Surrogate-model predictions

formula	theory	remark	separation work [J m⁻²]
Pm-3m NdZn(100) on R-3c Al2O3(11-23)	ML-estimated r²SCAN+rVV10	this method failed a lab check: work of separation	2.28
Pnma Co2Si(100) on Pm-3m Ni3Si(110)	ML-estimated r²SCAN+rVV10	-	5.42